# Values estimated by a neural network for known or invented materials (not simulated directly)

1. amorphous Si88Ni12 oxide: ML-r2SCAN+rVV10 (remark: a learned potential made the glass) density 2.39 g/cm³
2. trigonal Sc<sub>2</sub>Mg<sub>2</sub>N (space group P-3m1, No. 164), (0001) slab: ML-r2SCAN work function 3.98 eV
3. In(101) on Na2O(111) (antifluorite structure): ML-r2SCAN+rVV10 with HSE06 band edges electron barrier 1.45 eV
4. TiAl on GaN(10-10): ML-r2SCAN interface energy -0.27 J/m²
5. PbBi<sub>2</sub>Se<sub>4</sub> bilayer: ML-r2SCAN+rVV10 (remark: this method failed a lab check) work of separation 0.294 J/m²
6. cubic NdMgCoNi<sub>3</sub>H<sub>7</sub> (space group F-43m, No. 216): ML-PBEsol bulk modulus 135 GPa
7. a-Te-Sb-S-Ga (28 at.% Sb, 28 at.% S and 10 at.% Ga, balance Te): ML-r2SCAN+D3 (remark: a learned potential made the glass) formation energy -0.22 eV/atom
8. orthorhombic Mg<sub>2</sub>ZnTeSe<sub>2</sub> (space group Cmc2<sub>1</sub>, No. 36): ML-HSE06, on the structure from B3LYP electronic permittivity in HSE06 5.07
9. amorphous La49B43Ni8 oxynitride with 8% N: ML-r2SCAN+rVV10 (remark: a learned potential made the glass) Young's modulus 72 GPa
10. Ga6Se7 (space group P21/m): ML-r2SCAN static dielectric constant 22.1
11. triclinic Cs<sub>3</sub>NaCu<sub>2</sub>TcPdBr<sub>12</sub> (space group P-1, No. 2): ML-r2SCAN and r2SCAN+rVV10 static dielectric constant 9.3
12. a-B-Y-O (cation ratio B:Y = 80:20): ML-r2SCAN (remark: a learned potential made the glass) static dielectric constant 6.78
13. orthorhombic NaCdH<sub>3</sub> (space group Pnma, No. 62), neutral H monovacancy, H-rich: ML-r2SCAN formation energy 0.73 eV
14. hexagonal BeTi<sub>2</sub>O<sub>3</sub> (space group P-62m, No. 189), (10-11) slab: ML-r2SCAN surface energy 1.59 J/m²
15. film of Zn (0001) (P6<sub>3</sub>/mmc) on LaSeF (10-10) (P6<sub>3</sub>/mmc): ML-r2SCAN+rVV10 with HSE06 band edges (remark: this method failed a lab check) electron barrier 0.53 eV
16. rhombohedral H<sub>2</sub>Si<sub>2</sub>O<sub>3</sub> (hydrogen silsesquioxane) (space group R-3m, No. 166), neutral H monovacancy, H-rich: ML-r2SCAN formation energy 2.56 eV